Surrogate-model predictions

{"compound": "WTe2(001) on a rhombohedral GeTe(11-20) substrate", "method": "ML-estimated r2SCAN+rVV10", "remark": "this method failed a lab check: work of separation", "work of separation [J/m²]": 0.3}
{"compound": "CoAl(100) on a HfSi2(001) substrate", "method": "ML-estimated r2SCAN+rVV10", "work of separation [J/m²]": 5.57}
{"compound": "Pm-3n Nb3Au(100) on Pm-3m NdCd(110)", "method": "ML-estimated r2SCAN+rVV10", "work of separation [J/m²]": 2.79}
{"compound": "KH(100) on a Si(111) substrate", "method": "ML-estimated r2SCAN+rVV10", "work of separation [J/m²]": 0.55}
{"compound": "Al(111) on a VN(100) substrate", "method": "ML-estimated r2SCAN+rVV10", "work of separation [J/m²]": 1.32}
{"compound": "bcc W(100) on a ZnO(10-10) substrate", "method": "ML-estimated r2SCAN+rVV10", "remark": "this method failed a lab check: work of separation", "work of separation [J/m²]": 2.74}
{"compound": "CrB4(001) on a Cu3Ge(100) substrate", "method": "ML-estimated r2SCAN+rVV10", "work of separation [J/m²]": 3.54}
{"compound": "InTe(111) on a ZrNi3(0001) substrate", "method": "ML-estimated r2SCAN+rVV10", "work of separation [J/m²]": 2.07}